About these data: all values are estimated by a machine-learned model of the named method and are neither calculated nor measured. Some random noise has been added.

Q: What is the surrogate r2SCAN bulk-to-interface transfer energy (dopant energy at the best interface site minus that in the semiconductor) for one Zn atom in place of a host Si atom placed at the amorphous Hf2La2O7-on-Si(001) interface (remark: an idealized interface; a learned potential made the glass)? A: -0.1 eV.
The surrogate HSE06 data give the pair binding energy (energy of the isolated neutral defects minus that of the neutral pair) for the Co-on-Si substitution and the Cl_i defect on neighbouring sites in silicon as 1.6 eV.
System: an interstitial H atom in the interfacial region of Ru (hcp)/Si(111) (remark: an idealized interface); functional: surrogate r2SCAN; dopant segregation energy (best interface site relative to the semiconductor interior, negative if the interface is preferred): -1.3 eV.
For a defect pair in hafnon, HfSiO4 with one Ru atom in an interstitial position next to Na at a site normally held by Si, surrogate HSE06 gives the complex binding energy (sum of the two neutral formation energies minus that of the neutral pair) as 7.9 eV.
The value we adopt for the surrogate r2SCAN relaxed work of adhesion of an interface holding B at a dose of 4.8e14 cm^-2 between CuAu(101) and rhombohedral oxyfluoride-type YOF(0001) (remark: not checked against measurements) is 0.2 J/m².
The short answer is that the surrogate r2SCAN+rVV10 relaxed work of adhesion for the interface between NiAl(110) and CoSi2(111) (fluorite structure) containing an amount of O equivalent to 0.62 ML (remark: this method has passed no lab check, and failed one on pairs that react) is 0.78 J/m2.
For a vacancy decorated with two B and two Mg on adjacent substitutional sites in Ge (Fd-3m), the cluster binding energy (isolated neutral vacancy and dopants minus the neutral cluster) at the surrogate HSE06 level of theory is 1.6 eV.
Checked the surrogate r2SCAN+rVV10 work of separation (relaxed separated slabs minus the joined interface, per unit area, with the impurity on its preferred side) for TiO2-ended cubic perovskite-type SrTiO3(001) covered first with 3.3e14 H atoms per square centimetre and then with Mo(110) (remark: this method failed a lab check: a work of adhesion's change between two substrates) and got 1.6 J/m².
For the defect binding energy (pair and separate parts all uncharged, positive means bound) of the Cd-on-Si substitution and a single C atom replacing Si side by side in SiGe, surrogate HSE06 yields 0.36 eV.
The surrogate HSE06 data give the complex binding energy (sum of the two neutral formation energies minus that of the neutral pair) for the Cd_Si substitutional defect adjacent to one Ti atom in an interstitial position in silicon as 2.0 eV.
We consider SrO-ended SrTiO3(001) (cubic perovskite structure) covered first with C impurities at 5.5e14 cm⁻² and then with Au(111) (remark: not checked against measurements), for which the surrogate r2SCAN relaxed separation energy per unit area is 0.4 J/m².
The surrogate r2SCAN+rVV10 relaxed separation energy per unit area for Nb(110) deposited over 1.1e15 atoms/cm² of B on Pb-ended tetragonal perovskite-type PbTiO3(100) (remark: this method failed a lab check: a work of adhesion's change between two substrates) is 1.5 J/m².
